Surrogate-model predictions

Q: What does estimated HSE06 give for B on the Zn site next to a Fe atom at an interstitial site in ZnTe in F-43m?
A: The binding energy of the -1 complex is 0.41 eV.

Q: What does ML-HSE06 give for the Y_Si-Na_i pair in ZrSiO4 in I41/amd (remark: shallow levels aren't counted)?
A: The +1/0 level, VBM-referenced is 0.75 eV.

Q: What does ML-predicted HSE06 give for a nearest-neighbor pair of a Nb_Sc substitution and substitutional boron on the scandium sublattice in cubic Sc2O3 in Ia-3 (remark: shallow levels aren't counted)?
A: The +2/+1 thermodynamic level (from VBM) is 3.88 eV.

Q: What does surrogate HSE06 give for a nearest-neighbor pair of indium replacing a titanium atom and germanium replacing a titanium atom in tetragonal SrTiO3 in I4/mcm?
A: The equilibrium binding energy at the host's own trapped hole's level is 0.04 eV.

Task: estimate the ML-predicted r2SCAN result for interstitial Pt with charge 0 in Cu2O in Pn-3m (cuprite).
Answer: migration barrier 0.85 eV

Task: estimate the surrogate HSE06 result for one Nb atom in place of a host Hf atom directly beside the Re_Hf substitutional defect in baddeleyite-type HfO2.
Answer: complex binding energy for total charge 0 0.13 eV

Task: estimate the ML-HSE06 result for a Cu interstitial beside Sn in place of one Ge atom in SiGe, ordered as zinc blende (the real alloy is random).
Answer: binding energy (positive if they attract) (Fermi level at the conduction band's bottom) 0.12 eV

Task: estimate the ML-estimated HSE06 result for a complex of Te replacing a Si atom and a Li atom at an interstitial site in diamond cubic Si.
Answer: binding energy (positive if they attract) (Te_Si(+1) + Li_i(+1) → Te_Si–Li_i(+2)) -0.24 eV

Q: What does surrogate HSE06 give for an extra N atom between lattice sites with the Ta-on-Zn substitution as its nearest neighbour in zinc-blende ZnS (remark: shallow levels aren't counted)?
A: The transition level above valence band (+2/+1) is 0.12 eV.

Task: estimate the estimated HSE06 result for B replacing an In atom next to a Be atom occupying an In site in zinc-blende InP in F-43m.
Answer: association energy for B_In(0) + Be_In(-1) → B_In–Be_In(-1) -0.16 eV

Task: estimate the ML-HSE06 result for Sn at a site normally held by Al paired with the V_N defect at nearest-neighbour distance in wurtzite AlN in P63mc (remark: shallow levels aren't counted).
Answer: depth of the +1/0 level below the CBM 2.27 eV

Q: What does ML-r2SCAN give for interstitial vanadium diffusion in La₂O₃ in P3̄m1 (hexagonal, triply positive)?
A: The migration barrier is 1.55 eV.

Task: estimate the ML-predicted HSE06 result for Li on Si's site next to Zr on Si's site in beta-Si3N4.
Answer: binding energy of the pair in charge state +1 0.8 eV

Task: estimate the surrogate HSE06 result for carbon replacing an oxygen atom next to chlorine in place of one oxygen atom in wurtzite BeO.
Answer: binding energy (attraction positive) for C_O(-2) + Cl_O(-1) → C_O–Cl_O(-3) 0.15 eV

Q: What does surrogate HSE06 give for Sr occupying one In site with Ga occupying one Zn site as its nearest neighbour in InGaZnO4 in P2/m (an ordered alloy)?
A: The binding energy (positive if they attract) (Ga_Zn(+1) + Sr_In(0) → Ga_Zn–Sr_In(+1)) is 0.08 eV.

Task: estimate the estimated r2SCAN result for Be atom at an interstitial site with charge +2 in ZnSe (zinc-blende).
Answer: migration barrier 0.69 eV

Q: What does ML-predicted HSE06 give for C on O's site next to interstitial Fe in θ-Al2O3?
A: The binding energy for all-neutral constituents is 2.57 eV.

Q: What does estimated HSE06 give for Li in place of one Zr atom beside B replacing a Hf atom in HfZrO4 in Pc (an ordered alloy)?
A: The charge-conserving binding energy for B_Hf(-1) + Li_Zr(-3) → B_Hf–Li_Zr(-4) is 0.12 eV.

Task: estimate the ML-estimated HSE06 result for N at an interstitial site directly beside the Ga_i defect in wurtzite GaN in P63mc.
Answer: neutral complex dissociation energy 3.03 eV

Q: What does ML-HSE06 give for a complex of In substituting for W and a P_Se substitution in bulk 2H-WSe2 (remark: shallow levels aren't counted)?
A: The thermodynamic charge transition level (-2/-3) from the valence band is 1.18 eV.

Task: estimate the ML-estimated HSE06 result for a single Mn atom replacing Ca as a nearest neighbour of the Sr-on-Ca substitution in CaF2 in Fm-3m (remark: shallow levels aren't counted).
Answer: transition level above valence band (+1/0) 3.38 eV

Q: What does ML-HSE06 give for copper replacing a silicon atom beside a beryllium atom occupying a silicon site in alpha-quartz SiO2?
A: The stabilization energy of the pair in Be_Si(0) + Cu_Si(+1) → Be_Si–Cu_Si(+1) is 1.78 eV.

Task: estimate the ML-predicted HSE06 result for Ag on Zr's site next to interstitial O in monoclinic ZrO2.
Answer: defect-pair binding energy for Ag_Zr(-1) + O_i(0) → Ag_Zr–O_i(-1) 1.01 eV

Task: estimate the ML-predicted HSE06 result for S on O's site next to Sn on In's site in bixbyite In2O3 (remark: shallow levels aren't counted).
Answer: +5/+3 charge-state transition energy above the VBM 0.52 eV

Q: What does estimated HSE06 give for substitutional Hf on the Sn site as a nearest neighbour of Mg substituting for Sn in rutile SnO2?
A: The stabilization energy of the pair in Hf_Sn(0) + Mg_Sn(-1) → Hf_Sn–Mg_Sn(-1) is 0.45 eV.

Task: estimate the estimated r2SCAN result for vacancy-mediated Se_Ni (V_Ni partner) in NiSi (orthorhombic).
Answer: migration barrier 2.36 eV

Task: estimate the ML-estimated HSE06 result for the Ag_Ga-Mo_Ga pair in β-Ga2O3.
Answer: pair binding energy at total charge +2 1.14 eV

Task: estimate the surrogate r2SCAN result for the interstitial Pd atom in charge state +1 in Ge in Fd-3m (diamond-cubic).
Answer: kinetic barrier to long-range diffusion 0.12 eV

Task: estimate the surrogate HSE06 result for the P-on-As substitution immediately neighbouring Ge occupying one B site in zinc-blende BAs.
Answer: fixed-charge binding energy for Ge_B(+1) + P_As(0) → Ge_B–P_As(+1) 0.08 eV

Task: estimate the ML-estimated HSE result for Hf on Y's site next to interstitial vanadium (V, which isn't a vacancy) in cubic Y2O3 in Ia-3.
Answer: complex binding energy for Hf_Y⁺ + vanadiumᵢ³⁺ → (Hf_Y-vanadiumᵢ)⁴⁺ (isolated defects minus complex) -0.57 eV

Task: estimate the ML-estimated HSE06 result for the F_As-Re_Ga complex in ZB GaAs.
Answer: binding energy (attraction positive) for F_As(0) + Re_Ga(0) → F_As–Re_Ga(0) 0.99 eV

Q: What does surrogate HSE06 give for interstitial C next to interstitial Fe in 4H-SiC in P63mc?
A: The binding energy, neutral complex from neutral partners is 2.1 eV.